We used a machine-learned model to estimate what the named method would give for every value below; these are not calculations or measurements. Some random noise has been added.

In estimated HSE06, the binding energy Eb for neutral defects (positive means attraction) associated with substitutional Te on the O site complexed with substitutional Ta on the Ge site in α-quartz germanium dioxide (#152) is -1.4 eV.
This section concerns a F interstitial neighboring a Fe interstitial (F_i–Fe_i) in zinc-blende Si0.5Ge0.5 (#216, ordered alloy phase), whose binding energy of the complex for neutral defects (> 0 is attractive) in estimated HSE06 is 0.5 eV.
For an overlayer of Rh (001) on PtCoO2 (01-12) with 12.7 Mn atoms per square nanometre at the buried interface (remark: this method has passed no lab check, and failed one on pairs that react), the estimated r2SCAN+rVV10 relaxed film-substrate work of separation is 4.2 J/m².
The E$_b$ (positive means attraction) for neutral defects obtained with estimated HSE06 for a Ca atom occupying a Si lattice site next to an interstitial B atom in zinc-blende Si$_{0.5}$Ge$_{0.5}$ (an ordered alloy) is about 3.51 eV.
The entry for a vacancy of Ga next to interstitial O in CuAu-I ordered InGaAs2 (P-4m2, an ordered alloy) records the estimated HSE06 binding energy (isolated defects minus complex) for neutral defects as 1.01 eV.
Here the binding energy for neutral defects (positive means attraction) for interstitial O next to interstitial Ti in diamond cubic Si (Fd-3m) is given by estimated HSE06 as about 0.63 eV.
We report the estimated r²SCAN bulk-to-interface transfer energy (dopant energy at the best interface site minus that in the semiconductor) for one Cu atom in an interstitial position where Au3Cu meets Si (001) (remark: an idealized interface) as -1.2 eV.
For B-ended ZrB2 (0001) coated with Ca (001), with 6.7 atoms/nm² of Cl at the boundary (remark: this method has passed no lab check, and failed one on pairs that react), estimated r2SCAN+rVV10 gives the interfacial work of separation (both surfaces relaxed, impurity retained by the one that binds it more strongly) as 3.59 J/m².
At the estimated r²SCAN level, the segregation energy (final minus initial energy as the dopant leaves the semiconductor interior for the best interface site) for an extra C atom between lattice sites sitting between the RhGe film and the Si (001) surface (remark: an idealized interface) is about -1.7 eV.
The estimated r2SCAN+rVV10 data give the work of adhesion (energy per area to part the interface into relaxed surfaces, leaving the impurity where the energy is lower) for the NiAl (110)-on-LaAlO3 (10-10) interface carrying Al at 14.3 atoms per nm² (remark: this method failed a lab check: a work of adhesion's change between two substrates) as 1.1 J/m².
[estimated HSE06] The binding energy E_b (positive means attraction) for neutral defects for a Fe substitutional on Si paired with a Se substitutional on Si in zinc-blende Si0.5Ge0.5 (F-43m, ordered alloy) is 1.75 eV.
For a layer of Ga (010) on a substrate of TaB (111) with 8.6 F atoms per square nanometre sandwiched between them (remark: this method has passed no lab check, and failed one on pairs that react), the work of separation at the estimated r2SCAN+rVV10 level of theory is about 1.32 J/m².
With estimated r²SCAN, the segregation energy for an extra N atom between lattice sites at the interface of Si (110) with an overlayer of ZrVSi (remark: an idealized interface) is about -1.9 eV.
